* orthorhombic Ba3LuGe2O8 (Amm2, no. 38): ML-r²SCAN+U enthalpy of formation -2.8 eV/atom
* (0 0 1) monoclinic K3Pu2ZrTe6 surface (C2/m, no. 12): ML-DFT (r2SCAN) ionization energy 1.7 eV
* B0.68Al0.32 glass (2.244 g/cc): ML-r²SCAN+rVV10 (remark: a learned potential made the glass) ΔEf 0.1 eV/atom
* Nb0.45Si0.39Al0.16O2.15 glass: ML-r²SCAN+rVV10 (remark: a learned potential made the glass) ΔEf -2.9 eV/atom
* Ag(111)/LiAlO2(100): ML-r²SCAN+rVV10 (remark: this method failed a lab check) interface separation energy 0.5 J/m²
* cubic Ra2SrIrO6 (Fm-3m, no. 225): ML-DFT (r2SCAN) mh 2.9 m_0
* rhombohedral Cs2SrP2O6 (R-3m, no. 166), oxygen vacancy (V(O)), growth conditions giving the lowest defect formation energy: ML-r²SCAN with HSE06 band edges (remark: further charges may be stable) formation energy with the Fermi level at midgap 0.9 eV
* tetragonal Sr5Cu2Ga (I4/mcm, no. 140): ML-DFT (r2SCAN) predicted electronic band gap 0.0 eV
* Sc2VO4 (Pnma): ML-DFT (r2SCAN) enthalpy of formation -3.4 eV/atom
* orthorhombic Zr3CuO (Cmcm, no. 63): ML-DFT (r2SCAN) plasma frequency 3.1 eV
* tetragonal Fr2Cs5O2Br3 (I4/mmm, no. 139): ML-r²SCAN+rVV10 predicted electronic band gap 1.0 eV
* hexagonal Cs2SrSiO4 (P63cm, no. 185), 300 K: ML-DFT (r2SCAN) isotopically pure lattice thermal conductivity 1.0 W m-1 K-1